Values estimated by a neural network for possibly hypothetical materials

Ba2ScS3 in P-3m1 by ML-r2SCAN+rVV10 -> longitudinal sound speed 5.00 km/s
SrLaAu4Hf2 in Pmm2 by ML-r²SCAN -> longitudinal sound speed 3.23 km/s
SrEu2In2Ge2Pt2 in R3m by ML-r²SCAN -> longitudinal sound speed 3.36 km/s
LaAu₆Ga₂ in P4/mmm, no. 123 by ML-r²SCAN -> longitudinal sound speed 3.18 km/s